# Approximate values from a learned model for materials that may not exist (not calculations)

Calculations on Co2Zr8C in C2/m with ML-r²SCAN yield a Drude plasma frequency of 2.10 eV.

Calculations on a film of Rh(111) on TaN-terminated TaN(10−11) (tungsten carbide type) with ML-r2SCAN+rVV10 (remark: this method failed a lab check) yield an ideal work of separation (W_sep) of 4.20 J/m².

With ML-HSE, we obtain for YBO3 (yttrium borate) in Pnma (remark: without LO-TO splitting) a maximum zone-center phonon frequency (no LO-TO splitting) of 1386 cm⁻¹.

Calculations on the interface between crystalline Mo3TaC4 and amorphous HfSiO4, with 2 interfacial O atoms per nm² with ML-r²SCAN (remark: a learned potential made the glass; this method failed a lab check) yield an effective work function (EWF) of 4.85 eV.

With ML-r2SCAN+rVV10, we obtain for BaAg2SiTe3S in Cm an average electron effective mass of 0.32 m_0.

Calculations on amorphous Ta74La26 oxide with ML-r2SCAN+rVV10 (remark: a learned potential made the glass) yield an energy of formation ΔEf of -3.25 eV per atom.

Calculations on Li2Cs2TeO in P4mm with ML-r2SCAN+rVV10 yield an effective mass (holes) of 1.27 m_0.

With ML-HSE, we obtain for Mn6Zr14Dy6Ba3O7 in C2/m (remark: 4f levels left out) an estimated bandgap energy of 0.00 eV.

With ML-r²SCAN, we obtain for La6TaTe3S3N3F2 in C222 a shear modulus of 31.0 GPa.

Calculations on the (100) surface of Al2NiO4 in P42/ncm with ML-r²SCAN yield a specific surface energy of 1.85 J/m².

With ML-r2SCAN+rVV10, we obtain for BiAgSr2 in Amm2 a bulk elastic modulus of 33.3 GPa.

Calculations on MnAs on 6H-SiC(0001) with ML-r²SCAN yield a γ_int of 2.82 J/m².

Calculations on Hg12Mg in Im-3 with ML-r²SCAN yield a Drude plasma frequency of 4.91 eV.

With ML-r²SCAN, we obtain for a neutral missing hafnium atom (VHf) in PdTiHf2 in P4/mmm (Hf-rich chemical potentials) a defect formation energy of 2.46 eV.

With ML-HSE, we obtain for a chlorine dopant on an oxygen site (ClO) in Sr2SnO4 (strontium orthostannate) in I4/mmm (remark: further charges may be stable) an E(0/+) - E_VBM of 4.34 eV.

With ML-DD-RSH-CAM, we obtain for a missing fluorine atom (VF) in Fe2CeF8 in Cm (remark: further charges may be stable) an E(−/0) - E_VBM of 3.84 eV.